Estimated by a model fitted to DFT

With ML-predicted HSE06, we obtain for a nearest-neighbor pair of magnesium substituting for lanthanum and an indium atom occupying a lanthanum site in rhombohedral LaAlO3 an energy lowering upon pairing, In_La(0) + Mg_La(0) → In_La–Mg_La(0) of 0.16 eV. With ML-predicted HSE06, we obtain for the nearest-neighbour configuration of Mn substituting for Al and Li substituting for Al in wurtzite AlN a binding energy of the pair in charge state +1 of 1.03 eV. With ML-HSE06, we obtain for a complex of the Mn interstitial and an interstitial Ni atom at nearest-neighbour separation in ZB InP a binding energy of the complex formed via Mn_i(0) + Ni_i(0) → Mn_i–Ni_i(0) of 0.34 eV. Calculations on the nearest-neighbour pair of the S-on-O substitution and a single Cr interstitial in alpha-quartz SiO2 in P3221 with ML-HSE06 yield an energy lowering upon pairing, S_O(0) + Cr_i(+1) → S_O–Cr_i(+1) of 0.3 eV. Calculations on a V_As vacancy paired with an extra, interstitial fluorine atom in ZB GaAs with ML-predicted HSE06 yield a binding energy of the pair in charge state -2 of 0.83 eV. With surrogate HSE06, we obtain for the Hf_Al-Nb_Al pair in alpha-Al2O3 in R-3c a binding energy of the neutral pair of 1.43 eV. With estimated HSE06, we obtain for the C_La-Cr_i pair in hexagonal La2O3 in P-3m1 a binding energy (positive if they attract) (C_La(+3) + Cr_i(+4) → C_La–Cr_i(+7)) of 0.7 eV. Calculations on the B_Si-F_i pair in 4H-SiC in P63mc with ML-predicted HSE06 yield a binding energy with the Fermi level at mid-gap of 0.66 eV. With ML-HSE06, we obtain for C on Al's site next to interstitial H in zinc-blende AlAs a complex binding energy for total charge +2 of 0.46 eV. Calculations on Re on Zn's site next to a vacancy of O in wurtzite ZnO with ML-estimated HSE06 yield an equilibrium binding energy at mid-gap of -0.63 eV. Calculations on a complex of a V_Si vacancy and interstitial iron in zinc-blende SiGe in F-43m (an ordered alloy) with surrogate HSE06 yield a Fermi-level-dependent binding energy at the conduction band's bottom of 1.38 eV. With ML-HSE06, we obtain for an interstitial Co atom with a single Ga atom replacing Zn as its nearest neighbour in zinc-blende ZnSe a charge-neutral pair binding energy of 0.64 eV. Calculations on lanthanum at a zirconium site next to an oxygen vacancy in zircon, ZrSiO4 with estimated HSE06 yield a binding energy (positive if they attract) (between neutral defects) of 3.5 eV. With surrogate HSE06, we obtain for Be at an interstitial site with one Be atom in an interstitial position as its nearest neighbour in wurtzite GaN in P63mc a pair binding energy (Be_i(+2) + Be_i(+2) + 3 e⁻ → Be_i–Be_i(+1)) of -0.05 eV. Calculations on Ga on the O sublattice and the H interstitial on neighbouring sites in rutile GeO2 with ML-predicted HSE06 yield a binding energy for E_F pinned at the conduction band's bottom of 1 eV. Calculations on Sn at a site normally held by Ga as a nearest neighbour of Cu at an interstitial site in monoclinic Ga2O3 with surrogate HSE06 yield a E_B (neutral) of 0.84 eV. Calculations on the 1NN complex of the Ag-on-Mo substitution with one Re atom in place of a host Mo atom in molybdenite (MoS2) in P63/mmc with ML-HSE06 yield an equilibrium binding energy at the valence band's top of 0.17 eV. With ML-predicted HSE06, we obtain for substitutional Se on the O sublattice beside F replacing an O atom in monoclinic HfO2 in P21/c an energy released by the reaction F_O(+1) + Se_O(+2) → F_O–Se_O(+3) of -0.13 eV. With surrogate HSE06, we obtain for B on Mg's site next to Sr on Mg's site in MgO in Fm-3m an energy lowering upon pairing, B_Mg(-2) + Sr_Mg(0) → B_Mg–Sr_Mg(-2) of 0.72 eV. Calculations on a complex of Ga substituting for C and an extra Cl atom between lattice sites at nearest-neighbour separation in C in Fd-3m with estimated HSE06 yield a binding energy associated with Ga_C(-1) + Cl_i(+1) → Ga_C–Cl_i(0) of 2.01 eV. Calculations on a complex of In substituting for Hf and a vacancy left by a missing Hf atom at nearest-neighbour separation in Hf0.5Zr0.5O2 in hafnia's polar orthorhombic form, with Hf and Zr in alternate (001) planes with estimated HSE06 yield a binding energy with the Fermi level at the conduction band's bottom of -0.43 eV. Calculations on a complex of substitutional Li on the In sublattice and substitutional Li on the In sublattice in bixbyite In2O3 with ML-HSE06 yield a defect-pair binding energy for Li_In(-2) + Li_In(-2) → Li_In–Li_In(-4) of -1.4 eV. Calculations on a nearest-neighbor pair of Sc in place of one Ca atom and a Hf_Ca substitution in CaF2 in Fm-3m with surrogate HSE06 yield a binding energy (positive if they attract) (between neutral defects) of 0.59 eV. Calculations on Sb on Y's site next to Zr on Y's site in cubic Y2O3 with ML-predicted HSE06 yield a E_B (neutral) of 0.78 eV.